Estimates for ideal, clean interfaces

Compound; Theory; Remark; Work of separation [J/m^2]
ScAlCO(10-11)/tin dioxide (110) interface; surrogate r2SCAN+rVV10; -; 2.4
nickel disilicide (111)/hafnium nitride (100) interface; surrogate r2SCAN+rVV10; -; 2.4
interface between lanthanum(001) and lithium chloride (110) (rock salt structure); surrogate r2SCAN+rVV10; this method failed a lab check: a work of adhesion's change between two substrates; 0.5
Cmc21 K2Se3(110) on P-3m1 Ag2BaS2(0001); surrogate r2SCAN+rVV10; -; 0.4